Estimates for ideal, clean interfaces

* Pnma IrGe(011) on Fm-3m Pd(111): ML-estimated r2SCAN+rVV10 work of separation 3.29 J/m²
* Lu<sub>2</sub>WO<sub>6</sub>(001) deposited on Sr<sub>2</sub>GeSe<sub>4</sub>(100): ML-estimated r2SCAN+rVV10 work of separation 0.95 J/m²
* ZrTe(11-20) deposited on Ag<sub>2</sub>ZnSnS<sub>4</sub>(001): ML-estimated r2SCAN+rVV10 (remark: this method failed a lab check: work of separation) work of separation 1.34 J/m²
* Tc(10-11) deposited on TiSi<sub>2</sub>(021) [Cmcm]: ML-estimated r2SCAN+rVV10 work of separation 4.51 J/m²
* WTe<sub>2</sub>(001) deposited on InI(010): ML-estimated r2SCAN+rVV10 (remark: this method failed a lab check: work of separation) work of separation 0.28 J/m²
* Ba<sub>2</sub>Nb<sub>5</sub>O<sub>9</sub>(001) deposited on GdSb(100): ML-estimated r2SCAN+rVV10 work of separation 1.51 J/m²
* W<sub>2</sub>C(101) deposited on Ca(111): ML-estimated r2SCAN+rVV10 work of separation 2.66 J/m²
* ZrSi(001) deposited on NaYS<sub>2</sub>(0001): ML-estimated r2SCAN+rVV10 (remark: this method failed a lab check: work of separation) work of separation 0.46 J/m²
* LaOBr(001)/CuAu(101) interface: ML-estimated r2SCAN+rVV10 (remark: this method failed a lab check: a work of adhesion's change between two substrates) work of separation 0.41 J/m²
* P6/mmm TiB2(0001) on P6/mmm YSi2(11-20): ML-estimated r2SCAN+rVV10 work of separation 3.46 J/m²
* SiC<sub>2</sub>N<sub>4</sub>(100) deposited on AlTaO<sub>4</sub>(010): ML-estimated r2SCAN+rVV10 work of separation 1.23 J/m²
* K(111) deposited on Al<sub>2</sub>TiO<sub>5</sub>(011): ML-estimated r2SCAN+rVV10 (remark: this method failed a lab check: work of separation) work of separation 0.83 J/m²
* ScPt(111) deposited on ZrRu(111): ML-estimated r2SCAN+rVV10 work of separation 4.72 J/m²
* YNi<sub>2</sub>(110) deposited on Cr<sub>2</sub>O<sub>3</sub>(01-12): ML-estimated r2SCAN+rVV10 (remark: this method failed a lab check: work of separation) work of separation 3.25 J/m²
* SrS<sub>2</sub>(001) deposited on BaHCl(001): ML-estimated r2SCAN+rVV10 work of separation 0.43 J/m²
* TaB(111) deposited on BaAu<sub>2</sub>P<sub>4</sub>(111): ML-estimated r2SCAN+rVV10 (remark: this method failed a lab check: work of separation) work of separation 2.12 J/m²
* Pm-3m LaMg(100) on I41/amd TiO2(101): ML-estimated r2SCAN+rVV10 (remark: this method failed a lab check: work of separation) work of separation 2.22 J/m²
* CaP(10-10) deposited on GaP(110): ML-estimated r2SCAN+rVV10 work of separation 1.22 J/m²
* Sc<sub>2</sub>C(0001) deposited on SrS<sub>2</sub>(112): ML-estimated r2SCAN+rVV10 (remark: this method failed a lab check: work of separation) work of separation 3.36 J/m²
* ZnSnP<sub>2</sub>(100) deposited on RuS<sub>2</sub>(100): ML-estimated r2SCAN+rVV10 work of separation 1.25 J/m²
* Ce(111) on LiF(110) (rock salt structure): ML-estimated r2SCAN+rVV10 (remark: this method failed a lab check: a work of adhesion's change between two substrates) work of separation 0.77 J/m²
* PdSi(101) deposited on WSi<sub>2</sub>(001): ML-estimated r2SCAN+rVV10 work of separation 2.73 J/m²
* PaAs<sub>2</sub>(001) deposited on LaZn<sub>5</sub>(0001): ML-estimated r2SCAN+rVV10 work of separation 1.48 J/m²
* Er(10-10) deposited on MgPd(110): ML-estimated r2SCAN+rVV10 work of separation 2.47 J/m²
* Pa(110) deposited on FeAl<sub>6</sub>(001): ML-estimated r2SCAN+rVV10 work of separation 3.21 J/m²
* I4/mmm TaNi2(001) on I41/a HfGeO4(001): ML-estimated r2SCAN+rVV10 (remark: this method failed a lab check: work of separation) work of separation 1.62 J/m²
* Immm V3B4(001) on I4/mmm In(101): ML-estimated r2SCAN+rVV10 work of separation 3.27 J/m²
* 4H-type SiC(10−10)/Y(0001) interface: ML-estimated r2SCAN+rVV10 (remark: this method failed its lab check) work of separation 3.68 J/m²
* SrHg(111) deposited on TiIr<sub>3</sub>(111): ML-estimated r2SCAN+rVV10 work of separation 2.59 J/m²
* V<sub>3</sub>B<sub>2</sub>(201) deposited on Cu<sub>3</sub>TaSe<sub>4</sub>(110): ML-estimated r2SCAN+rVV10 (remark: this method failed a lab check: work of separation) work of separation 2.06 J/m²
* NaCl(110) deposited on LaFeO<sub>3</sub>(100): ML-estimated r2SCAN+rVV10 work of separation 0.97 J/m²
* TaP(001) deposited on TaSi<sub>2</sub>(10-10): ML-estimated r2SCAN+rVV10 work of separation 4.69 J/m²